Compound	Space group	Functional	Transverse sound speed [km/s]
triclinic AlK₇F₁₂	P1̄	ML-r²SCAN	2.2
hexagonal ZnAuLa₂P₂	P6̄m2	ML-r²SCAN	2.5
monoclinic GaPdCaSi₂	Cm	ML-r²SCAN	2.9
monoclinic Co₂CrMnAs₆	P2₁/m	ML-r²SCAN	3.1
Ca4SbAsO	I4mm	ML-r2SCAN+rVV10	3.3
Sr2OI2	Ibam	ML-r2SCAN+rVV10	1.5
P22H28Cd2Cl2N4O6	P-1	ML-r2SCAN+rVV10	1.7
cubic Ni₆Y₁₂Sr	Im3̄	ML-r²SCAN	2.0